Properties predicted by machine learning (not calculations)

Calculations on MgAg4Sb4 in I4/mmm with ML-r²SCAN yield an Im ε_inter at ħω = 1.25 eV of 33.5.

With ML-r²SCAN, we obtain for Au1 Pd9 Ta2 in No. 123 an Im ε_inter at ħω = 1.25 eV of 38.1.

Calculations on LaPt2GaSi in P4/nmm with ML-r²SCAN yield an Im ε_inter at ħω = 1.25 eV of 21.6.

Calculations on Al5 Fe2 Sr6 V9 Zr2 in No. 26 with ML-r²SCAN yield an Im ε_inter at ħω = 1.25 eV of 26.0.

Calculations on Ge15 Ru9 Si5 W3 in No. 194 with ML-r²SCAN yield an Im ε_inter at ħω = 1.25 eV of 17.9.

With ML-r²SCAN, we obtain for Ac1 Sb1 in No. 225 an Im ε_inter at ħω = 1.25 eV of 10.1.

Calculations on B1 Ba2 F1 Ge2 Mo1 in No. 9 with ML-r²SCAN yield an Im ε_inter at ħω = 1.25 eV of 11.2.

With ML-r²SCAN, we obtain for La3MoAu2 in P-1 an Im ε_inter at ħω = 1.25 eV of 32.7.

Calculations on P1 Sb1 Te2 Y4 in No. 10 with ML-r2SCAN+rVV10 yield an Im ε_inter at ħω = 1.25 eV of 4.34.

Calculations on Ni1 Sr1 W1 Zr2 in No. 119 with ML-r²SCAN yield an Im ε_inter at ħω = 1.25 eV of 24.0.

Calculations on Ni2CoGe in P21212 with ML-r²SCAN yield an Im ε_inter at ħω = 1.25 eV of 43.2.

With ML-r²SCAN, we obtain for Y6Ga5Pt in Cmmm an Im ε_inter at ħω = 1.25 eV of 37.3.

With ML-r²SCAN, we obtain for Ga2 Hf1 Nb2 Ti1 in No. 107 an Im ε_inter at ħω = 1.25 eV of 30.7.

Calculations on Hf1 Mn1 in No. 221 with ML-r²SCAN yield an Im ε_inter at ħω = 1.25 eV of 18.0.

Calculations on Au1 Mg2 Pd5 in No. 139 with ML-r²SCAN yield an Im ε_inter at ħω = 1.25 eV of 18.0.

With ML-r²SCAN, we obtain for Ca5Ge2Sb in I4/mcm an Im ε_inter at ħω = 1.25 eV of 5.71.